According to ML-DFT-r2SCAN, a (001)-oriented surface of RuYSi [P4/nmm] has a surface energy of 0.74 J/m2.

According to an ML model of a learned potential, amorphous As34Al15S51 has a density of 3.03 g/cm³.

According to ML-r2SCAN with HSE06's shift, melt-quenched amorphous 62.6Al2O3·22.8SiO2·14.6CaO (remark: a learned potential made the glass; this method failed a lab check) has an estimated Tauc gap of 5.80 eV.

According to ML-r2SCAN and r2SCAN+rVV10, BiPtBaK [Ama2] has an electronic permittivity of 11.9.

According to ML-r2SCAN with hybrid band edges, amorphous Si1O1.71N0.19 on Si (remark: a learned potential made the glass; this method failed a lab check) has an electron barrier of 2.92 eV.

According to ML-r2SCAN+rVV10, PtRb2I5Cl [Pc] has an electron effective mass of 0.54 m_e.

At the ML-r2SCAN+rVV10 with HSE06 band edges level, RuAl(110) in contact with CaF2(111) shows an electron barrier of 3.60 eV.

According to ML-r2SCAN with HSE06 band edges, Co on Er's site in TbErAg2Se4 [Cmm2] (remark: further charges may be stable; 4f levels left out) has a transition level above valence band (+1/0) of 0.01 eV.